trigonal Co1 Pt8(0001) surface in P-3m1 by ML-r2SCAN meta-GGA => surface energy σ 1.5 J m⁻²